Compound, Symmetry, System, Theory, Remark, Formation energy with Fermi level at valence band top (charge 0) [eV]
orthorhombic iron diphosphide, No. 58, "Si_P center, in the growth that favours it most", ML-r2SCAN with HSE06 band edges, further charges may be stable, 1.2
monoclinic strontium orthogermanate, No. 14, "N_O center, in the growth that favours it most", ML-r2SCAN with HSE06 band edges, further charges may be stable, 2.4
monoclinic Hg2SiTe3, No. 9, "Si_i center, in the growth that favours it most", ML-r2SCAN+rVV10 with HSE06 band edges, further charges may be stable, 2.3
orthorhombic magnesium indium selenide, No. 66, "Mg_In center, in the growth that favours it most", ML-r2SCAN with HSE06 band edges, further charges may be stable, 1.2
monoclinic ScAl7N8 (scandium aluminum nitride), No. 8, "Mg_Sc center, in the growth that favours it most", ML-r2SCAN with HSE06 band edges, further charges may be stable, 1.1
orthorhombic Al2SeS2, No. 71, "S_Se center, in the growth that favours it most", ML-r2SCAN with HSE06 band edges, further charges may be stable, 0.0
Ge2SeS3, Pm, "interstitial S, in the growth that favours it most", ML-r2SCAN+rVV10 with HSE06 band edges, further charges may be stable, 0.9
tetragonal Cu2MnSnTe4 (copper manganese tin telluride), No. 121, "Cu_Mn center, in the growth that favours it most", ML-r2SCAN+rVV10 with HSE06 band edges, further charges may be stable, 0.3
cubic MgHg3Te4 (magnesium mercury telluride), No. 215, "Pm_Hg center, in the growth that favours it most", ML-r2SCAN+rVV10 with HSE06 band edges, further charges may be stable, 1.5
orthorhombic Ba3As4 (barium arsenide), No. 43, "C_As center, in the growth that favours it most", ML-r2SCAN+rVV10 with HSE06 band edges, further charges may be stable, 3.4
monoclinic SnAsSe3, No. 14, "I_Se center, in the growth that favours it most", ML-r2SCAN+rVV10 with HSE06 band edges, further charges may be stable, 1.6
Pb2(BiO3)Br, P321, "O on Br's site, in the growth that favours it most", ML-r2SCAN with HSE06 band edges, further charges may be stable, 1.6